Predictions of a model fitted to DFT for known or invented materials.

With ML-r²SCAN+rVV10, we obtain for MoI2O6 (C2/c) a CBM effective mass of 1.45 mₑ.
Calculations on amorphous 87.2GeO2–6.4Y2O3–6.4SrO (mol%) with ML-r²SCAN+rVV10 (remark: a learned potential made the glass) yield a mass density (ρ) of 4.25 g/cm³.
With ML-r²SCAN+rVV10, we obtain for a-Si30Sb8S45Te17 (remark: a learned potential made the glass) a formation energy per atom of -0.44 eV atom⁻¹.
With an ML model of a learned potential, we obtain for amorphous Ge52Se15S33 a mass density (ρ) of 3.96 g/cm³.
Calculations on C on P's site in Be2GeSiP4 (I-4) with ML-HSE06 (remark: further charges may be stable) yield an E(0/-) - E_VBM of 0.06 eV.
Calculations on the (011) face of RbBaI3 (Cmcm, No. 63) with ML-r²SCAN+rVV10 yield an IP of 6.30 eV.
With ML-r²SCAN+rVV10 with HSE06 band edges, we obtain for monolayer ZrNCl on NiSi2(111) (remark: this method failed a lab check) an n-SBH of 0.25 eV.
With ML-HSE06, we obtain for RbK2Al3F12 (C2/c, No. 15) an estimated bandgap of 9.32 eV.
Calculations on Pr2PB (P4/nmm) with ML-r²SCAN+rVV10 yield a modulus of rigidity (G) of 38.7 GPa.
With ML-r²SCAN+rVV10 with HSE06 band edges, we obtain for Al(111) on BaF2(110) (fluorite structure) an n-SBH of 2.50 eV.
With ML-r2SCAN, we obtain for a niobium nitride/germanium(110) Schottky junction an interfacial energy γ of 0.89 J/m².
Calculations on an Al0.875Ga0.125As0.0625Sb0.9375/MgS0.125Se0.625Te0.25 heterostructure grown on InAs(001) with ML-HSE06 with spin–orbit coupling (remark: this method failed a lab check) yield a ΔE_c (MgS0.125Se0.625Te0.25 relative to Al0.875Ga0.125As0.0625Sb0.9375) of -0.26 eV.
With ML-r2SCAN, we obtain for ZrZnSiSb2O8 (P-1, No. 2) a CBM effective mass of 1.19 mₑ.
Calculations on SiO2/HfO2 (amorphous, oxide dipole layer with Ta/Be = 75/25) with ML-r2SCAN (remark: a learned potential made the glass; this method failed a lab check; the HfO2 is largely crystalline) yield a shift in threshold voltage of -0.067 V.
Calculations on KCdMnCl5 (Pm) with ML-r²SCAN+U+rVV10 (remark: without LO-TO splitting) yield a highest optical phonon frequency at Γ of 294 cm-1.
Calculations on the (100) face of CaLa2TiTe6 (P21/c, No. 14) with ML-r²SCAN+rVV10 yield a surface energy per unit area of 0.55 J/m².
With ML-HSE06 with spin–orbit coupling, we obtain for a Hg0.25Zn0.75Se0.9375Te0.0625/ZnCdSe (18.75% Zn) heterostructure grown on InP(110) (remark: this method failed a lab check) a ΔE_c (Zn0.1875Cd0.8125Se relative to Hg0.25Zn0.75Se0.9375Te0.0625) of 0.05 eV.
Calculations on amorphous SiO2/HfO2 with a mixed-oxide dipole layer (50% Lu, 50% Ta, 3.6×10¹⁴ cations/cm²) with ML-r2SCAN (remark: a learned potential made the glass; this method failed a lab check; the HfO2 is largely crystalline) yield a shift in threshold voltage of -0.075 V.
With ML-HSE06 with spin–orbit coupling, we obtain for an In0.5Al0.1875Ga0.3125Sb/indium antimonide heterostructure grown on InSb(110) (remark: this method failed a lab check) a ΔE_v (In0.5Al0.1875Ga0.3125Sb relative to InSb) of 0.01 eV.
With ML-r²SCAN+rVV10, we obtain for a-Al0.54La0.2Y0.15Hf0.11O1.112N0.296 (remark: a learned potential made the glass) a tensile modulus of 121 GPa.
Calculations on Al substituting for Si in silicon carbide (F-43m, No. 216) with ML-HSE06 (remark: further charges may be stable) yield an E(0/-) - E_VBM of 0.17 eV.
With ML-r²SCAN+rVV10, we obtain for the (100) face of Mg(TiO3)2·2H2O (P21/c, No. 14) (from the bulk band edges) an IP of 7.07 eV.
Calculations on Li3Y3ZrSe8 (R-3m, No. 166) with ML-HSE06 yield an estimated bandgap of 1.94 eV.
With ML-r²SCAN+rVV10, we obtain for a-Zr0.52Si0.26B0.22O1.752N0.092 (remark: a learned potential made the glass) a formation energy per atom of -3.11 eV atom⁻¹.